| formula | method | remark | Schottky barrier height for electrons [eV] |
|---|---|---|---|
| Pm-3m NbIr3(110) on P63mc InN(0001)A | ML-r²SCAN+rVV10 with HSE06 band edges | this method failed a lab check | -0.57 |
| Ti₃Se₄ (10-10) (P6₃/m) contact on TiS₂ (0001) (P-3m1) | ML-r²SCAN+rVV10 with HSE06 band edges | this method failed a lab check | 0.26 |
| TiN (100) (Fm-3m) contact on AlInN₂ (010) (Pmc2₁) [wurtzite (10-10)] | ML-r²SCAN+rVV10 with HSE06 band edges | this method failed a lab check | 0.50 |
| P63/mmc Ta2AlC(0001) on P213 ZrOS(110) | ML-r²SCAN+rVV10 with HSE06 band edges | this method failed a lab check | 0.68 |
| P63/mmc Be(10-11) on I41/a BaWO4(001), fit 4 | ML-r²SCAN+rVV10 with HSE06 band edges | this method failed a lab check | 1.35 |
| V (110) (Im-3m) contact on NdOBr (001) (P4/nmm) | ML-r²SCAN+rVV10 with HSE06 band edges | this method failed a lab check; 4f levels left out | 1.36 |
| Im-3m Na(100) on P42/ncm AuBr(001) | ML-r²SCAN+rVV10 with HSE06 band edges | this method failed a lab check | 0.89 |
| Pm-3m FeRh(110) on Fm-3m GeTe(110) | ML-r²SCAN+rVV10 with HSE06 band edges | this method failed a lab check | 0.25 |
| YP (100) (Fm-3m) contact on MgBr₂ (0001) (P-3m1) | ML-r²SCAN+rVV10 with HSE06 band edges | this method failed a lab check | 1.27 |
| Au (111) (Fm-3m) contact on NbFeSb (100) (F-43m) | ML-r²SCAN+rVV10 with HSE06 band edges | this method failed a lab check | 0.53 |
| Os (10-11) (P6₃/mmc) contact on ScAlN₂ (110) (Pmc2₁) [wurtzite (10-10)] | ML-r²SCAN+rVV10 with HSE06 band edges | this method failed a lab check | 2.12 |
| Cmcm BaPd(010) on C2/m Sc2Si2O7(110) | ML-r²SCAN+rVV10 with HSE06 band edges | this method failed a lab check | 0.94 |
| Ti (10-11) (P6₃/mmc) contact on In₂Ge₂O₇ (010) (C2/m) | ML-r²SCAN+rVV10 with HSE06 band edges | this method failed a lab check | -0.16 |
| TaSi₂ (10-10) (P6₄22) contact on InP (110) (F-43m) | ML-r²SCAN+rVV10 with HSE06 band edges | this method failed a lab check | 0.46 |
| Ta (110) (Im-3m) contact on Sr₃SiO (010) (Pnma) | ML-r²SCAN+rVV10 with HSE06 band edges | this method failed a lab check | 0.66 |
| MgB₂ (10-10) (P6/mmm) contact on TiPtGe (100) (F-43m) | ML-r²SCAN+rVV10 with HSE06 band edges | this method failed a lab check | 1.06 |
| Ti (0001) (P6₃/mmc) contact on IrF₃ (01-12) (R-3c) | ML-r²SCAN+rVV10 with HSE06 band edges | this method failed a lab check | 2.20 |
| Pb (100) (Fm-3m) contact on ZnSiAs₂ (110) (I-42d), lattice match 2 | ML-r²SCAN+rVV10 with HSE06 band edges | this method failed a lab check | 1.16 |
| Ni₃P (110) (I-4) contact on CaF₂ (111) (Fm-3m) | ML-r²SCAN+rVV10 with HSE06 band edges | this method failed a lab check | 3.69 |
| CuAl (10-1) (C2/m) contact on Al₂O₃ (11-23) (R-3c), lattice match 2 | ML-r²SCAN+rVV10 with HSE06 band edges | this method failed a lab check | 3.55 |
| ZrN (100) (Fm-3m) contact on Ba₄Ta₂O₉ (0001) (P6₃/m) | ML-r²SCAN+rVV10 with HSE06 band edges | this method failed a lab check | 2.50 |
| CuAu (110) (P4/mmm) contact on AlTaO₄ (010) (Pbcn) | ML-r²SCAN+rVV10 with HSE06 band edges | this method failed a lab check | 1.54 |
| Im-3m Na(110) on Fm-3m CaS(100), fit 2 | ML-r²SCAN+rVV10 with HSE06 band edges | this method failed a lab check | 0.37 |
| MoP (10-11) (P-6m2) contact on PtAs₂ (110) (Pa-3) | ML-r²SCAN+rVV10 with HSE06 band edges | this method failed a lab check | 0.23 |